Formula & Theory & Remark & ε(0) \\
\hline
non-crystalline Hf–Si–O–N (34.3 at.% Hf, 3.4 at.% Si, 36.1 at.% O and 26.2 at.% N) & ML-DFT (r2SCAN) & a learned potential made the glass & 22.4 \\
non-crystalline AsSbPS (atomic ratio As:Sb:P:S = 54:8:14:24) & ML-DFT (r2SCAN) & a learned potential made the glass & 17.0 \\
non-crystalline Al–Lu–Hf–O (25.5 at.% Al, 10.2 at.% Lu, 3.5 at.% Hf and 60.7 at.% O) & ML-DFT (r2SCAN) & a learned potential made the glass & 11.0 \\
non-crystalline Si–La–O–N (33.5 at.% Si, 5.9 at.% La, 30.3 at.% O and 30.3 at.% N) & ML-DFT (r2SCAN) & a learned potential made the glass & 9.5 \\